Surrogate-model predictions

formula, space group, system, functional, remark, result
diamond-cubic Ge, Fd-3m, one Si atom in place of a host Ge atom as a nearest neighbour of one Te atom in place of a host Ge atom, estimated HSE06, -, binding energy (positive if they attract) (between neutral defects) -0.08 eV
3C-SiC, -, "Fe_Si + V_Si complex, q = -2", surrogate r2SCAN, -, migration enthalpy 3.97 eV
Ga2O3, -, "0 state of W atom at an interstitial site, β-phase", ML-predicted r2SCAN, -, diffusion barrier 1.14 eV
monoclinic HfO2, -, O at a site normally held by Hf paired with one Lu atom in place of a host Hf atom at nearest-neighbour distance, ML-estimated HSE06, shallow levels aren't counted, -3/-4 ionization level above the VBM 4.52 eV
cubic CaF2, -, "extra, interstitial manganese atom beside rhenium in place of one calcium atom", surrogate HSE06, -, binding energy (Fermi level at the conduction band's bottom) 0.87 eV
cuprite Cu2O, -, nearest-neighbour pair of the Sn-on-Cu substitution and Na substituting for Cu, estimated HSE06, -, Fermi-level-dependent binding energy at the valence band's top 0.18 eV
wurtzite GaN, P63mc, first-neighbour pair formed by one C atom in place of a host Ga atom and the F_i defect, surrogate HSE06, shallow levels aren't counted, energy of the +1/0 transition above the valence band top 0.93 eV
bixbyite Y2O3, -, one K atom in an interstitial position paired with As on the Y sublattice at nearest-neighbour distance, ML-HSE06, shallow levels aren't counted, ε(+3/+1) − E_V 2.47 eV
Co, P63/mmc, "silicon migration by the vacancy mechanism, hcp, on Co's site, paired with a vacancy of Co", surrogate r2SCAN, -, migration energy 0.81 eV
bixbyite Sc2O3, -, C on Sc's site next to S on O's site, ML-predicted HSE06, -, defect-pair binding energy for C_Sc(-1) + S_O(0) → C_Sc–S_O(-1) 2.01 eV
anatase TiO2, I41/amd, S on O's site next to interstitial Co, ML-predicted HSE06, shallow levels aren't counted, +4/+2 level relative to the VBM 2.01 eV
bixbyite In2O3, -, substitutional Si on the O site and the Mg-on-In substitution side by side, ML-estimated HSE06, -, binding energy of the neutral pair 2.58 eV
rutile GeO2, -, carbon atom occupying a germanium site next to chlorine substituting for oxygen, estimated HSE06, -, reaction energy gain for C_Ge(0) + Cl_O(+1) + e⁻ → C_Ge–Cl_O(0) 1.22 eV
w-AlN, -, S occupying one N site adjacent to a single C interstitial, ML-estimated HSE06, shallow levels aren't counted, ε(+1/0) measured down from the conduction band edge 2.74 eV
CdTe, F-43m, "substitutional Zr on the Cd sublattice diffusing with a Cd vacancy in charge state 0, zinc-blende", ML-predicted HSE06, -, migration barrier 1.39 eV
α-quartz SiO2, -, Cu on Si's site next to Y on Si's site, ML-predicted HSE06, -, fixed-charge binding energy for Cu_Si(-1) + Y_Si(0) → Cu_Si–Y_Si(-1) 1.86 eV
"Hf0.5Zr0.5O2 in hafnia's polar orthorhombic form, with Hf and Zr in alternate (001) planes", -, complex of C replacing a Hf atom and Ti in place of one Hf atom, ML-estimated HSE06, shallow levels aren't counted, -1/-3 charge-state transition energy above the VBM 4.39 eV
zinc-blende GaP, F-43m, "complex of an extra, interstitial N atom and a Na_i interstitial", ML-estimated HSE06, -, neutral-state association energy 2.09 eV
diamond cubic Si, Fd-3m, Bi occupying one Si site and an interstitial Cu atom side by side, ML-predicted HSE06, shallow levels aren't counted, energy of the +2/+1 transition above the valence band top 0.62 eV
2H-WSe2, P63/mmc, Al_W substitution next to a V_W vacancy, ML-predicted HSE06, -, binding energy for all-neutral constituents 1.34 eV
NiSi, Pnma, "potassium migration by the vacancy mechanism, orthorhombic, on Si's site, paired with a vacancy of Si", ML-predicted r2SCAN, -, migration barrier 2.14 eV
alpha-Al2O3, R-3c, Ag on the Al sublattice adjacent to a single Ca atom replacing Al, estimated HSE06, shallow levels aren't counted, E(-2/-3) − E_VBM 2.93 eV
InGaAs2, P-4m2, "migration of interstitial Pt, ordered zinc-blende, charge 0", ML-predicted r2SCAN, -, migration energy 0.52 eV
ZrO2, P42/nmc, "S_O bound to a nearest-neighbour O vacancy carrying total charge -2, tetragonal", ML-estimated r2SCAN, -, migration barrier 3.07 eV
hexagonal La2O3, P-3m1, "complex of As replacing an O atom and an extra, interstitial O atom", ML-HSE06, shallow levels aren't counted, transition level above valence band (+7/+5) 0.38 eV
wurtzite ZnO, -, Na_Zn-Mn_i complex, ML-HSE06, shallow levels aren't counted, depth of the +3/+2 level below the CBM 1.94 eV
MgO, Fm-3m, Hf_Mg substitutional defect with one B atom in place of a host Mg atom as its nearest neighbour, ML-estimated HSE06, -, complex binding energy for total charge +2 0.53 eV
2H-MoS2, P63/mmc, "Sr on Mo's site next to interstitial vanadium (V, which isn't a vacancy)", ML-estimated DFT-HSE06, shallow levels aren't counted, (+1/0) defect level above the top of the valence band 0.18 eV
orthorhombic Si2N2O, -, Ge on Si's site next to Sc on Si's site, ML-estimated HSE06, -, binding energy (attraction positive) for Ge_Si(0) + Sc_Si(0) → Ge_Si–Sc_Si(0) 0.15 eV
zinc-blende GaAs, -, substitutional Nb on the Ga site as a nearest neighbour of one Li atom in place of a host Ga atom, ML-estimated HSE06, shallow levels aren't counted, E_C − ε(-1/-2) 0.05 eV
ZrSiO4, I41/amd, "Ta on interstitial sites [+5], zircon-type", ML-r2SCAN, -, rate-limiting migration barrier 1.15 eV
InGaZnO4, P2/m, "nearest-neighbour configuration of As at a site normally held by O and a single Si atom replacing In, an ordered alloy", ML-estimated HSE06, -, defect-pair binding energy for As_O(+5) + Si_In(+1) → As_O–Si_In(+6) -0.37 eV